Task: estimate the ML-DFT-HSE06 result for an In atom occupying a Cd lattice site in HgCd₂S₃ (Cc) (remark: further charges may be stable).
Answer: (0/+) charge transition level above the VBM 1.5 eV

Task: estimate the ML-DFT-HSE06 result for interstitial O in Cr3W2O15 (I-4) (remark: further charges may be stable).
Answer: (0/+) charge transition level above the VBM 1.8 eV

Q: What does ML-DD-RSH-CAM give for antisite Sb on the In sublattice in InSb₃O₆ (Ia-3) (remark: further charges may be stable)?
A: The (0/+) charge transition level above the VBM is 2.2 eV.

Q: What does ML-DFT-HSE06 give for a P atom occupying a Si lattice site in SiS₂ (silicon(IV) sulfide) (I4₁/acd) (remark: further charges may be stable)?
A: The (0/+) charge transition level above the VBM is 2.5 eV.

Task: estimate the ML-r2SCAN+rVV10 with HSE06 band edges result for antisite S on the Mg sublattice in ordered Mg₀.₂₅Zn₀.₇₅S (R-3m) (remark: further charges may be stable).
Answer: (0/+) charge transition level above the VBM 0.7 eV

Q: What does ML-r2SCAN with HSE06 band edges give for a Zr atom occupying a Nd lattice site in NdMoO₄Br (P-1) (remark: further charges may be stable; 4f levels left out)?
A: The (0/+) charge transition level above the VBM is 2.1 eV.

Q: What does ML-DFT-HSE06 give for a F atom occupying an O lattice site in AgNb₃O₈ (Ibam) (remark: further charges may be stable)?
A: The (0/+) charge transition level above the VBM is 2.8 eV.

Q: What does ML-r2SCAN+rVV10 with HSE06 band edges give for a Ge atom occupying an As lattice site in Ba₃Si₂As₄ (C2/c) (remark: further charges may be stable)?
A: The (0/+) charge transition level above the VBM is 0.2 eV.

Task: estimate the ML-DD-RSH-CAM result for a vanadium atom occupying an In lattice site in ordered In₀.₇₅Al₀.₂₅P (P-43m) (remark: further charges may be stable).
Answer: (0/+) charge transition level above the VBM 0.0 eV

Task: estimate the ML-DFT-HSE06 result for a Li atom occupying a Zn lattice site in ZnGa₂SiAs₄ (I-42m) (remark: further charges may be stable).
Answer: (0/+) charge transition level above the VBM 0.0 eV

Task: estimate the ML-DD-RSH-CAM result for an O-site vacancy in MgCa₄O₅ (C2/m) (remark: further charges may be stable).
Answer: (0/+) charge transition level above the VBM 5.0 eV

Q: What does ML-DFT-HSE06 give for an As interstitial in BeSiAs₂ (Pmc2₁) (remark: further charges may be stable)?
A: The (0/+) charge transition level above the VBM is 0.4 eV.

Task: estimate the ML-DFT-HSE06 result for a F-site vacancy in SrCF (C2/m) (remark: further charges may be stable).
Answer: (0/+) charge transition level above the VBM 4.2 eV

Task: estimate the ML-r2SCAN+rVV10 with HSE06 band edges result for Al on Mg's site in AgMg2InTe4 (I-42m) (remark: further charges may be stable).
Answer: (0/+) charge transition level above the VBM 2.0 eV

Q: What does ML-DD-RSH-CAM give for a Zr atom occupying an Y lattice site in Y₃CuGeSe₇ (P6₃) (remark: further charges may be stable)?
A: The (0/+) charge transition level above the VBM is 1.8 eV.

Task: estimate the ML-DFT-HSE06 result for a Rb interstitial in Rb₃VSe₄ (P-43m) (remark: further charges may be stable).
Answer: (0/+) charge transition level above the VBM 1.7 eV

Task: estimate the ML-r2SCAN+rVV10 with HSE06 band edges result for an Al atom occupying a Mg lattice site in MgHgCd₂S₄ (I-42m) (remark: further charges may be stable).
Answer: (0/+) charge transition level above the VBM 2.2 eV

Q: What does ML-r2SCAN with HSE06 band edges give for a Zr atom occupying an Y lattice site in NdY₃S₆ (P2₁/m) (remark: further charges may be stable; 4f levels left out)?
A: The (0/+) charge transition level above the VBM is 1.7 eV.

Task: estimate the ML-DFT-HSE06 result for interstitial O in Be2AlO2N (P-3m1) (remark: further charges may be stable).
Answer: (0/+) charge transition level above the VBM 0.8 eV

Q: What does ML-r2SCAN+rVV10 with HSE06 band edges give for a Cs interstitial in CsK₂Y₃Mn₃S₉ (Cmcm) (remark: further charges may be stable)?
A: The (0/+) charge transition level above the VBM is 2.7 eV.

Q: What does ML-DFT-HSE06 give for a Cl atom occupying a Te lattice site in K₃As₂Te₄ (P2₁/c) (remark: further charges may be stable)?
A: The (0/+) charge transition level above the VBM is 0.8 eV.

Q: What does ML-r2SCAN with HSE06 band edges give for N on O's site in ZnSn2O5 (Cmcm) (remark: further charges may be stable)?
A: The (0/+) charge transition level above the VBM is 0.2 eV.

Task: estimate the ML-DD-RSH-CAM result for F on O's site in Sr2GeO3F2 (P4/nmm) (remark: further charges may be stable).
Answer: (0/+) charge transition level above the VBM 5.8 eV

Task: estimate the ML-r2SCAN with HSE06 band edges result for a C atom occupying an O lattice site in Na₆Ag₄W₁₀O₃₅ (R3m) (remark: further charges may be stable).
Answer: (0/+) charge transition level above the VBM 1.5 eV

Q: What does ML-DFT-HSE06 give for interstitial Zn in Ca3Zn3Sb4 (I-43d) (remark: further charges may be stable)?
A: The (0/+) charge transition level above the VBM is 0.5 eV.

Task: estimate the ML-r2SCAN with HSE06 band edges result for Ni on Zn's site in Zn2GeTiN4 (I-4) (remark: further charges may be stable).
Answer: (0/+) charge transition level above the VBM 1.0 eV

Task: estimate the ML-DFT-HSE06 result for a H interstitial defect in lithium niobite (LiNbO₂) (remark: further charges may be stable).
Answer: (0/+) charge transition level above the VBM 1.7 eV

Q: What does ML-r2SCAN with HSE06 band edges give for an O atom occupying a P lattice site in RuP₄ (ruthenium tetraphosphide) (P-1) (remark: further charges may be stable)?
A: The (0/+) charge transition level above the VBM is 1.1 eV.

Task: estimate the ML-DFT-HSE06 result for a Sb atom occupying a Sn lattice site in Cu₂ZnSnS₄ (copper zinc tin sulphide) (Pmn2₁) (remark: further charges may be stable).
Answer: (0/+) charge transition level above the VBM 0.5 eV

Task: estimate the ML-r2SCAN+rVV10 with HSE06 band edges result for a Zr atom occupying a Bi lattice site in BiPSe₃S (P-1) (remark: further charges may be stable).
Answer: (0/+) charge transition level above the VBM 1.5 eV

Q: What does ML-DD-RSH-CAM give for a Co atom occupying a Ni lattice site in BeIn₆Ni₃O₁₃ (Fd-3m) (remark: further charges may be stable)?
A: The (0/+) charge transition level above the VBM is 2.2 eV.

Q: What does ML-DFT-HSE06 give for Y vacancy in Y2Mg3P4 (R-3m) (remark: further charges may be stable)?
A: The (0/+) charge transition level above the VBM is 0.4 eV.